{"formula": "aluminum orthoarsenate (AlAsO4)", "sg": "P3_121", "case": "N dopant on an O site (N_O)", "xc": "ML-hybrid DFT (HSE06)", "remark": "further charges may be stable", "ε(+1/0) − E_v [eV]": 1.40}
{"formula": "fcc metallic rhodium", "case": "dilute Cr solute", "xc": "ML-DFT (r2SCAN)", "impurity solution energy relative to its pure element [eV]": -0.57}
{"formula": "Sc2HfGa6", "sg": "P6/mmm", "case": "(10-11) surface", "xc": "ML-DFT (r2SCAN)", "work function Φ [eV]": 4.17}
{"formula": "CrNaK2S4", "sg": "R-3m", "xc": "ML-r2SCAN+rVV10", "formation enthalpy [eV/atom]": -1.09}
{"formula": "cubic BaZrO3 (100)/orthorhombic Ca3GeO (100) heterojunction", "xc": "ML-r2SCAN+rVV10 with HSE06 band edges", "band offset VBM(BaZrO3) − VBM(Ca3GeO) [eV]": -4.64}
{"formula": "a-SiO2/a-HfO2 heterostructure with a ternary oxide interlayer of 50 cation% Po and 50 cation% Th", "xc": "ML-DFT (r2SCAN)", "remark": "a learned potential made the glass; this method failed a lab check; the HfO2 is largely crystalline", "threshold voltage shift [V]": -0.785}
{"formula": "Mo3Cr–a-SiO2 interface", "xc": "ML-DFT (r2SCAN)", "remark": "a learned potential made the glass; this method failed a lab check", "gate electrode EWF [eV]": 3.98}
{"formula": "stack of two Ta2PtS6 monolayers", "xc": "ML-r2SCAN+rVV10", "remark": "this method failed a lab check", "W_sep [J m⁻²]": 0.342}
{"formula": "In3IrBa", "sg": "I4mm", "case": "(112) slab", "xc": "ML-DFT (r2SCAN)", "work function Φ [eV]": 3.55}
{"formula": "NdRb5O4", "sg": "Pbca", "xc": "ML-DFT (r2SCAN)", "Tr(κ_L)/3 of the isotopically pure material at 300 K (BTE, r2SCAN functional) [W m⁻¹ K⁻¹]": 0.82}
{"formula": "Si5S25P6", "sg": "R-3", "case": "La dopant on a Si site (La_Si)", "xc": "ML-hybrid DFT (HSE06)", "remark": "further charges may be stable", "ε(+1/0) − E_v [eV]": 0.80}
{"formula": "AlTlMgSiSb4", "sg": "I-4", "xc": "ML-r2SCAN+rVV10", "bulk modulus K [GPa]": 48.5}
{"formula": "ReTa3Bi12O28", "sg": "P1", "case": "Bi vacancy defect (Vac_Bi)", "xc": "ML-hybrid DFT (HSE06)", "remark": "further charges may be stable", "ε(+1/0) − E_v [eV]": 0.39}
{"formula": "ZnO/AlGaN (Al content 25%) heterojunction, strained to GaN (0001)", "xc": "ML-HSE06+SOC", "remark": "this method failed a lab check", "band offset VBM(ZnO) − VBM(Al0.25Ga0.75N) [eV]": 0.27}
{"formula": "InAs/In0.25Al0.4375Ga0.3125As0.3125Sb0.6875 heterojunction, strained to GaSb (110)", "xc": "ML-HSE06+SOC", "remark": "this method failed a lab check", "band offset CBM(In0.25Al0.4375Ga0.3125As0.3125Sb0.6875) − CBM(InAs) [eV]": 0.96}
{"formula": "AgNa3Cl4", "sg": "I4/mmm", "xc": "ML-r2SCAN+rVV10", "electron effective mass [mₑ]": 0.41}
{"formula": "HgZnSe (Hg content 12.5%)/Cd0.1875Mg0.8125Se0.8125Te0.1875 heterojunction, strained to InP (001)", "xc": "ML-HSE06+SOC", "remark": "this method failed a lab check", "band offset VBM(Hg0.125Zn0.875Se) − VBM(Cd0.1875Mg0.8125Se0.8125Te0.1875) [eV]": 0.33}
{"formula": "PtW4C2", "sg": "Cmcm", "case": "(011) slab", "xc": "an ML model of the study of adsorption in HSE06+D4 (starting from r2SCAN's structures)", "energy of adsorption of NH3 from the D4-corrected HSE06 hybrid functional [eV]": -1.56}
{"formula": "amorphous 51TiO2–29HfO2–20GeO2 (mol%)", "xc": "ML-r2SCAN+rVV10", "remark": "a learned potential made the glass", "E [GPa]": 115}
{"formula": "BaLi2SiS4", "sg": "I-42m", "case": "S vacancy defect (Vac_S)", "xc": "ML-r2SCAN+rVV10 with HSE06 band edges", "remark": "further charges may be stable", "ε(0/-1) − E_v [eV]": 3.61}
{"formula": "1L SnO supported on Co (10-10)", "xc": "ML-r2SCAN+rVV10 with HSE06 band edges", "remark": "this method failed a lab check", "n-type Schottky barrier [eV]": 1.78}
{"formula": "Cu3In2TlMn3S6", "sg": "P2_1/m", "case": "at 300 kelvin", "xc": "ML-r2SCAN+rVV10", "lattice thermal conductivity κ_l in the absence of isotopic disorder [W m⁻¹ K⁻¹]": 0.54}
{"formula": "TiZn2O5", "sg": "Imm2", "xc": "ML-DFT (r2SCAN)", "Tr(κ_L)/3 of the isotopically pure material at 300 K (BTE, r2SCAN functional) [W m⁻¹ K⁻¹]": 4.0}
{"formula": "SrHg3Ca4", "sg": "I4/mmm", "xc": "ML-DFT (r2SCAN)", "estimated band gap [eV]": 0.00}
{"formula": "Ba9Na14K4O18", "sg": "C2/m", "xc": "ML-r2SCAN+rVV10", "formation enthalpy [eV/atom]": -1.94}
{"formula": "ZrPbSr2O6", "sg": "P2_1/c", "xc": "ML-DFT (r2SCAN)", "bulk modulus K [GPa]": 142}
{"formula": "1L α-In2Se3 (octahedral In down) supported on Ru (10-10)", "xc": "ML-r2SCAN+rVV10", "unrelaxed work of separation W_sep [J m⁻²]": 3.99}
{"formula": "amorphous Fe39B46Co15", "xc": "ML-DFT (r2SCAN)", "remark": "a learned potential made the glass; the modulus is about 15% above a fully relaxed glass's", "E [GPa]": 233}
{"formula": "PaCo2LaO6", "sg": "R3", "case": "(10-17) slab, from the bulk band edges", "xc": "ML-hybrid DFT (HSE06)", "ionization potential (IP) [eV]": 5.76}
{"formula": "Y4InHgTe6RhS4", "sg": "I-4", "xc": "ML-r2SCAN+rVV10", "estimated band gap [eV]": 0.76}
{"formula": "ZnSeF6", "sg": "P-31c", "xc": "ML-r2SCAN+rVV10", "formation enthalpy [eV/atom]": -2.06}
{"formula": "germanium disulphide (GeS2)", "sg": "C2/m", "case": "at 300 kelvin", "xc": "ML-r2SCAN+rVV10", "lattice thermal conductivity κ_l in the absence of isotopic disorder [W m⁻¹ K⁻¹]": 6.0}